Estimates, from a fitted model

Each compound, then its ML-estimated fundamental band gap [eV]
Rb0.02K3.98Ti3Te9 = 0.36
Tl3FeTeI9 = 1.56
MgSnAs2 = 1.11
Pc K2BeGeO4 = 5.54
Bi0.92Tb0.08I3 = 1.79
P-1 MnV2O7 = 1.54
K2CeI5 = 2.86
NaZnP3S9 = 3.03
NbBi3O7 = 2.70
KHoSe2 = 3.17
BiOCl0.17Br0.83 = 2.76
Cs2HfI5.3Br0.7 = 2.62
K1.88Na0.12TiF6 = 5.71
Li0.09La0.91TiO3 = 0.36
Br2O6Pt = 2.36
Sr4.95Ba0.05Ti4O13 = 3.34
Cs2Cd1.1Hg4.9S7 = 1.79
BaTeAs2O8 = 4.08
Sn2SbS0.9Se1.1I3 = 1.55